# Output of a DFT surrogate for known or invented materials (not simulated directly)

melt-quenched amorphous Hf0.49Ga0.25B0.15Ti0.11O1.8; ML-r2SCAN meta-GGA (remark: a learned potential made the glass); dielectric constant κ (static): 15.4
melt-quenched amorphous Ta0.64B0.25W0.11O2.305; ML-r2SCAN meta-GGA (remark: a learned potential made the glass); dielectric constant κ (static): 14.0
melt-quenched amorphous Sn0.45Se0.55; ML-r2SCAN meta-GGA (remark: a learned potential made the glass); dielectric constant κ (static): 29.1
melt-quenched amorphous P0.8Mg0.14Zr0.06O2.26; ML-r2SCAN meta-GGA (remark: a learned potential made the glass); dielectric constant κ (static): 5.49
amorphous Al91Si6Hf3 oxide; ML-r2SCAN meta-GGA (remark: a learned potential made the glass); dielectric constant κ (static): 8.6
melt-quenched amorphous Si0.13Sb0.41S0.46; ML-r2SCAN meta-GGA (remark: a learned potential made the glass); dielectric constant κ (static): 16.7
melt-quenched amorphous Ge0.15Si0.25Te0.6; ML-r2SCAN meta-GGA (remark: a learned potential made the glass); dielectric constant κ (static): 13.8
melt-quenched amorphous Si0.58Zn0.34Zr0.08O1.66; ML-r2SCAN meta-GGA (remark: a learned potential made the glass); dielectric constant κ (static): 7.10
amorphous Y61Nb19Al15La5 oxide; ML-r2SCAN meta-GGA (remark: a learned potential made the glass); dielectric constant κ (static): 19.3
melt-quenched amorphous Hf0.83Ti0.17O2; ML-r2SCAN meta-GGA (remark: a learned potential made the glass); dielectric constant κ (static): 20.6
melt-quenched amorphous Ba0.41Si0.3As0.16S0.13; ML-r2SCAN meta-GGA (remark: a learned potential made the glass); dielectric constant κ (static): 16.4
amorphous Mo55Ca45 oxynitride with 39% N; ML-r2SCAN meta-GGA (remark: a learned potential made the glass); dielectric constant κ (static): 15.8
melt-quenched amorphous SiZrBOxNy (Si:Zr:B = 67:22:11, O:N = 55:45); ML-r2SCAN meta-GGA (remark: a learned potential made the glass); dielectric constant κ (static): 9.0
melt-quenched amorphous Pb0.56W0.44O1.88; ML-r2SCAN meta-GGA (remark: a learned potential made the glass); dielectric constant κ (static): 18.5
melt-quenched amorphous Ge0.29Sb0.05Te0.23Se0.43; ML-r2SCAN meta-GGA (remark: a learned potential made the glass); dielectric constant κ (static): 14.7
amorphous Si77Zr18P5 oxide; ML-r2SCAN meta-GGA (remark: a learned potential made the glass); dielectric constant κ (static): 5.28
amorphous Ta76Hf24 oxide; ML-r2SCAN meta-GGA (remark: a learned potential made the glass); dielectric constant κ (static): 18.4
melt-quenched amorphous Al0.68Y0.18Si0.14O1.57; ML-r2SCAN meta-GGA (remark: a learned potential made the glass); dielectric constant κ (static): 9.5
amorphous Si61B39 oxynitride with 67% N; ML-r2SCAN meta-GGA (remark: a learned potential made the glass); dielectric constant κ (static): 6.12
melt-quenched amorphous Hf0.69Si0.19Ta0.12O2.06; ML-r2SCAN meta-GGA (remark: a learned potential made the glass); dielectric constant κ (static): 15.0
melt-quenched amorphous Zr0.32Ga0.24Se0.44; ML-r2SCAN meta-GGA (remark: a learned potential made the glass); dielectric constant κ (static): 20.5
amorphous Si29S59Se12; ML-r2SCAN meta-GGA (remark: a learned potential made the glass); dielectric constant κ (static): 4.74
melt-quenched amorphous AlTiOxNy (Al:Ti = 53:47, O:N = 88:12); ML-r2SCAN meta-GGA (remark: a learned potential made the glass); dielectric constant κ (static): 17.5
melt-quenched amorphous Si0.92Ge0.08O2; ML-r2SCAN meta-GGA (remark: a learned potential made the glass); dielectric constant κ (static): 3.88